{"formula": "La2HfZrGe4Pd2", "sg": "P4mm", "xc": "ML-r²SCAN", "imaginary part of the interband dielectric function at 5 eV": 9}
{"formula": "Hf₅RuPt₄", "sg": "P4/mmm", "xc": "ML-r²SCAN", "imaginary part of the interband dielectric function at 5 eV": 13}
{"formula": "Ca2Rh", "sg": "Fd-3m", "xc": "ML-r²SCAN", "imaginary part of the interband dielectric function at 5 eV": 3.1}
{"formula": "TaWMo4", "sg": "Cmmm", "xc": "ML-r²SCAN", "imaginary part of the interband dielectric function at 5 eV": 21}
{"formula": "Zr₂RhPd", "sg": "Amm2", "xc": "ML-r²SCAN", "imaginary part of the interband dielectric function at 5 eV": 11}
{"formula": "Sr₂Pt₂Ga₃", "sg": "C2/m", "xc": "ML-r²SCAN", "imaginary part of the interband dielectric function at 5 eV": 5.6}
{"formula": "La₂MgAl", "sg": "P4/mmm", "xc": "ML-r²SCAN", "imaginary part of the interband dielectric function at 5 eV": 4.5}
{"formula": "Al₅Cu₄Ni₁₅Au₆", "sg": "P3̄m1", "xc": "ML-r²SCAN", "imaginary part of the interband dielectric function at 5 eV": 6.7}
{"formula": "LaSGe", "sg": "Cmcm", "xc": "ML-r²SCAN", "imaginary part of the interband dielectric function at 5 eV": 8.2}
{"formula": "Zn₃CuAu₄", "sg": "P3̄", "xc": "ML-r²SCAN", "imaginary part of the interband dielectric function at 5 eV": 4.2}
{"formula": "SrInZn₄", "sg": "F4̄3m", "xc": "ML-r²SCAN", "imaginary part of the interband dielectric function at 5 eV": 2.5}
{"formula": "Ni₂Zn₃", "sg": "I4/mmm", "xc": "ML-r²SCAN", "imaginary part of the interband dielectric function at 5 eV": 9}
{"formula": "CaZn₂InAl", "sg": "I4̄m2", "xc": "ML-r²SCAN", "imaginary part of the interband dielectric function at 5 eV": 4.2}
{"formula": "La₃ZrZnGa", "sg": "Pmn2₁", "xc": "ML-r²SCAN", "imaginary part of the interband dielectric function at 5 eV": 5.8}
{"formula": "Nb₂HfGe₂", "sg": "P4/mbm", "xc": "ML-r²SCAN", "imaginary part of the interband dielectric function at 5 eV": 12}
{"formula": "La₂Cu₂SnGe", "sg": "P6̄m2", "xc": "ML-r²SCAN", "imaginary part of the interband dielectric function at 5 eV": 9}
{"formula": "Eu₅V₃O₇S₆", "sg": "Pmmn", "xc": "ML-r²SCAN", "imaginary part of the interband dielectric function at 5 eV": 4.7}
{"formula": "WMn2B4", "sg": "P-62c", "xc": "ML-r²SCAN", "imaginary part of the interband dielectric function at 5 eV": 11}
{"formula": "Rh₂Pt₃Cu₃", "sg": "Immm", "xc": "ML-r²SCAN", "imaginary part of the interband dielectric function at 5 eV": 5.0}
{"formula": "Sr₂LaAg₃", "sg": "Cmmm", "xc": "ML-r²SCAN", "imaginary part of the interband dielectric function at 5 eV": 4.2}
{"formula": "Mn5BeNb2V10Mo8Rh4", "sg": "P4/mmm", "xc": "ML-r²SCAN", "imaginary part of the interband dielectric function at 5 eV": 12}
{"formula": "YLa₂Ga", "sg": "P4mm", "xc": "ML-r²SCAN", "imaginary part of the interband dielectric function at 5 eV": 5.0}
{"formula": "WPt₆Ga", "sg": "P4/mmm", "xc": "ML-r²SCAN", "imaginary part of the interband dielectric function at 5 eV": 8.1}
{"formula": "LaPd₄Al₃", "sg": "R3̄m", "xc": "ML-r²SCAN", "imaginary part of the interband dielectric function at 5 eV": 6.3}